MgCrN2 (P4/nmm) by ML-r²SCAN -> elastic shear modulus 133 GPa
ScSbO₃ (P6₃22) by ML-r2SCAN, without spin-orbit coupling, averaged at 300 K, over all directions -> mean hole effective mass m_h* 1.12 m_e
ScY₃S₆ (Pnnm) by ML-HSE06+D3 -> heat of formation -2.32 eV/atom
hexagonal MoS₂ (0001) on a tetragonal Ca₃BN₃ (110) substrate by ML-r2SCAN+rVV10 (remark: this method failed a lab check) -> work of interfacial separation 0.62 J/m²
orthorhombic SrCO₃ (001) on top of orthorhombic Sr₃SiO (001), coincidence cell 2 by ML-r2SCAN+rVV10 with HSE06 band edges -> valence band offset of SrCO₃ with respect to Sr₃SiO -5.30 eV
PdNi₄La(1 1 0) (Cmmm) by ML-r²SCAN -> O adsorption energy (r2SCAN) -1.84 eV
GaTlCs₆Sb₄ (P2₁/m), gallium self-interstitial (Gaᵢ) by ML-HSE (remark: further charges may be stable) -> trap level E_t − E_v (+/0) 0.97 eV
ZnCu₂GeSe₂S₂ (Pmn2₁), chromium incorporated on the zinc sublattice (Cr_Zn) by ML-HSE (remark: further charges may be stable) -> trap level E_t − E_v (+/0) 0.19 eV